Values estimated by a neural network.

an ML model of the study of adsorption in HSE06 (starting from r2SCAN's structures) run on Co₅Fe₄AlMg₈(001) surface [C2, no. 5] finished: energy of hydrogen adsorption with the Heyd–Scuseria–Ernzerhof (HSE06) functional = -0.49 eV
ML-RPBE run on TiO(101̄2) surface [P6̄2m, no. 189] finished: DFT (RPBE) adsorption energy for H* = -0.78 eV
ML-r²SCAN run on Co₃HN(100) surface [Pm3̄m, no. 221] finished: H adsorption energy (r2SCAN) = -0.49 eV
an ML model of the study of adsorption in HSE06 (starting from r2SCAN's structures) run on Sc6AlBi2 [P-62m], (11-21) surface finished: HSE06 adsorption energy of OH = -2.85 eV
an ML model of the study of adsorption in HSE06 (starting from r2SCAN's structures) run on PbSc₂C MAX phase(112̄0) surface finished: energy of nitrogen adsorption with the Heyd–Scuseria–Ernzerhof (HSE06) functional = -1.14 eV
ML-r²SCAN run on Al₉TaSc₂(110) surface [P4/mmm, no. 123] finished: F adsorption energy (r2SCAN) = -2.02 eV
an ML model of the study of adsorption in HSE06+D4 (starting from r2SCAN's structures) run on In₃PdMg₁₂(001) surface [P4/mmm, no. 123] finished: H₂O adsorption energy (HSE06+D4) = -0.68 eV
an ML model of the study of adsorption in HSE06+D4 (starting from r2SCAN's structures) run on CuFe₃Ga₄Zr₇(112) surface [P4/mmm, no. 123] finished: CH₃ adsorption energy (HSE06+D4) = -0.46 eV
an ML model of the study of adsorption in HSE06 (starting from r2SCAN+rVV10's structures) run on Cr₁₆SiB₁₅(113) surface [Amm2, no. 38] finished: energy of oxygen adsorption with the Heyd–Scuseria–Ernzerhof (HSE06) functional = -1.13 eV
an ML model of the study of adsorption in HSE06 (starting from r2SCAN+rVV10's structures) run on DyCo4Ag [F-43m], (111) surface finished: energy of oxygen adsorption with the Heyd–Scuseria–Ernzerhof (HSE06) functional = -1.20 eV
ML-RPBE run on TaCoGe [Pnma], (210) surface finished: CO adsorption energy (RPBE) = -1.83 eV
ML-RPBE run on Hf₂Pr₂O₇ pyrochlore(110) surface finished: DFT (RPBE) adsorption energy for O* = 0.32 eV
ML-RPBE run on P₃Re₂O₁₂(011) surface [Pbcn, no. 60] finished: CO adsorption energy (RPBE) = -1.46 eV
ML-RPBE run on YMn6P8 [R-3], (11-20) surface finished: DFT (RPBE) adsorption energy for C* = 2.82 eV
ML-RPBE run on Au₂Pd₅Sb(001) surface [I4/mmm, no. 139] finished: DFT (RPBE) adsorption energy for H* = -0.16 eV
an ML model of the study of adsorption in HSE06+D4 (starting from r2SCAN's structures) run on Mg₆SrGe₂(001) surface [P4/mmm, no. 123] finished: HSE06+D4 adsorption energy of hydrogen = -0.15 eV